{"formula": "C₂₃H₂₇BrO₄", "sg": "#1", "xc": "ML-r2SCAN+rVV10 shifted to the HSE06 gap", "direct absorption at 589 nm [per μm]": 0.0}
{"formula": "YAc(PO₄)₂", "sg": "#119", "xc": "ML-r2SCAN shifted to the HSE06 gap", "direct absorption at 589 nm [per μm]": 0.0}
{"formula": "Rb3KTc2O8", "sg": "P-3m1", "xc": "ML-r2SCAN+U shifted to the HSE06 gap", "direct absorption at 589 nm [per μm]": 0.5}
{"formula": "ScAgSeS", "sg": "#1", "xc": "ML-r2SCAN shifted to the HSE06 gap", "direct absorption at 589 nm [per μm]": 0.2}
{"formula": "Rb₄Pb₂O", "sg": "#139", "xc": "ML-r2SCAN shifted to the HSE06 gap", "direct absorption at 589 nm [per μm]": 39.0}
{"formula": "Ag₂HfS₃", "sg": "#64", "xc": "ML-r2SCAN shifted to the HSE06 gap", "direct absorption at 589 nm [per μm]": 0.2}
{"formula": "Ge17H16ClNO", "sg": "P21", "xc": "ML-r2SCAN+rVV10 shifted to the HSE06 gap", "direct absorption at 589 nm [per μm]": 0.4}
{"formula": "Sr₂TeMo₂O₇", "sg": "#143", "xc": "ML-r2SCAN shifted to the HSE06 gap", "direct absorption at 589 nm [per μm]": 0.0}
{"formula": "Ru₃Co(CO₂)₆", "sg": "#148", "xc": "ML-r2SCAN+U shifted to the HSE06 gap", "direct absorption at 589 nm [per μm]": 0.0}
{"formula": "AcAgSeTe", "sg": "#166", "xc": "ML-r2SCAN+rVV10 shifted to the HSE06 gap", "direct absorption at 589 nm [per μm]": 0.3}
{"formula": "Tl₂CdF₂Cl₂", "sg": "#40", "xc": "ML-r2SCAN+rVV10 shifted to the HSE06 gap", "direct absorption at 589 nm [per μm]": 0.0}
{"formula": "Ca₆P₃I₂Cl", "sg": "#164", "xc": "ML-r2SCAN+rVV10 shifted to the HSE06 gap", "direct absorption at 589 nm [per μm]": 0.0}
{"formula": "GaBr2", "sg": "Pnna", "xc": "ML-r2SCAN+rVV10 shifted to the HSE06 gap", "direct absorption at 589 nm [per μm]": 0.0}
{"formula": "CaBiO(PO4)", "sg": "P-1", "xc": "ML-r2SCAN shifted to the HSE06 gap", "direct absorption at 589 nm [per μm]": 0.0}
{"formula": "C38H20N4Se2", "sg": "P-1", "xc": "ML-r2SCAN+rVV10 shifted to the HSE06 gap", "direct absorption at 589 nm [per μm]": 5.1}
{"formula": "ordered AcGa₀.₅Al₀.₅O₃", "sg": "#225", "xc": "ML-r2SCAN shifted to the HSE06 gap", "direct absorption at 589 nm [per μm]": 0.0}